- amorphous Ge0.1Sb0.25Se0.65: ML-r2SCAN+rVV10 (remark: a learned potential made the glass) Young's modulus 17.4 GPa
- Mg2Cu/AlN(000-1) stack: ML-r2SCAN interface energy 1.55 J/m²
- Li5CoFe2O8 (C2): ML-r2SCAN+U bulk modulus 121 GPa
- CaSnO3/K0.5Na0.5TaO3 heterojunction grown on SrTiO3(001): an ML model of a dielectric-dependent hybrid + spin-orbit coupling (remark: this method failed a lab check) hole barrier from the first layer into the second -0.51 eV